Predictions of a model fitted to DFT for real and hypothetical materials (not first-principles results).

When MnScInAlO₆ in P3m1 is calculated with ML-r2SCAN, the me* is 2.11 mₑ.
We ran ML-r2SCAN on CaBi(SeO₃)₂Cl in Cmc2₁ and found that its me* is 1.54 mₑ.